According to ML-HSE06 with spin–orbit coupling, In0.3125Ga0.6875As0.9375Sb0.0625/Zn0.375Cd0.25Mg0.375S0.125Se0.875 on InP(001) (remark: this method failed a lab check) has an electron barrier from the first layer into the second of 0.54 eV.
According to ML-HSE06 with spin–orbit coupling, the InP0.4375As0.5625/Al0.375In0.625As heterojunction on In0.8125Ga0.1875As(001) (remark: this method failed a lab check) has an electron barrier from the first layer into the second of 0.28 eV.
At the ML-HSE06 with spin–orbit coupling level, the AlP0.875As0.125/Al0.3125Ga0.6875As0.25P0.75 heterojunction on GaAs(110) (remark: this method failed a lab check) shows an electron barrier from the first layer into the second of 0.35 eV.
According to ML-HSE06 with spin–orbit coupling, In0.5Ga0.5P/GaP on In0.5Al0.5As(001) (remark: this method failed a lab check) has an electron barrier from the first layer into the second of -0.16 eV.
According to ML-HSE06 with spin–orbit coupling, the Ga0.5625In0.4375As/Al0.6875In0.3125As heterojunction on AlSb(001) (remark: this method failed a lab check) has an electron barrier from the first layer into the second of 0.78 eV.
According to ML-HSE06 with spin–orbit coupling, the Ga0.875In0.125As/Ga0.75Al0.25N heterojunction on In0.25Ga0.75N(0001) (remark: this method failed a lab check) has an electron barrier from the first layer into the second of 0.58 eV.
At the ML-HSE06 with spin–orbit coupling level, the ZnTe0.6875S0.3125/Al0.1875In0.8125P heterojunction on ZnSe(001) (remark: this method failed a lab check) shows an electron barrier from the first layer into the second of -0.34 eV.
According to ML-HSE06 with spin–orbit coupling, the GaSb0.75As0.25/InP0.625As0.375 heterojunction on In0.125Al0.875As(001) (remark: this method failed a lab check) has an electron barrier from the first layer into the second of -0.55 eV.